Within ML-DFT (r2SCAN), CdMg2Se3 (Immm) is found to have an electronic permittivity of 7.12.
Within ML-hybrid DFT (HSE06), CrScTeO$_6$ (P321, trigonal) is found to have an electronic permittivity of 4.12.
Within ML-DFT (r2SCAN), InZn$_2$NS$_2$ (P3m1, trigonal) is found to have an electronic permittivity by r2SCAN of 6.37.
Within ML-DFT (r2SCAN), SnCdAg$_2$Se$_2$S$_2$ (Pc, monoclinic) is found to have an electronic permittivity by r2SCAN of 7.54.
Within ML-DFT (r2SCAN), Cd$_2$P$_3$Cl (C2/c, monoclinic) is found to have an electronic permittivity of 7.80.
Within ML-hybrid DFT (HSE06), In$_2$Mg$_2$S$_5$ (P$\bar{1}$, triclinic) is found to have an electronic permittivity of 5.28.
Within ML-DFT (r2SCAN), GaSr$_2$SbO$_6$ (Fm$\bar{3}$m, cubic) is found to have an electronic permittivity of 3.95.
TiNa$_3$Br$_6$ (P2$_1$/c, monoclinic) was studied in ML-hybrid DFT (HSE06), where its electronic permittivity equals 3.27.
Li$_4$B$_9$S$_9$ (P$\bar{1}$, triclinic) was studied in ML-DFT (r2SCAN), where its electronic permittivity by r2SCAN equals 3.99.
Within ML-r²SCAN and r²SCAN+rVV10, Ag$_2$Ga$_3$Y$_3$Na$_4$Te$_{12}$ (I$\bar{4}$, tetragonal) is found to have an electronic permittivity of 7.80.
CuSrTeF (P4/nmm, tetragonal) was studied in ML-hybrid DFT (HSE06), where its electronic permittivity equals 5.59.
Within ML-DFT (r2SCAN), ZnSc2O4 (Fd-3m) is found to have an electronic permittivity by r2SCAN of 4.16.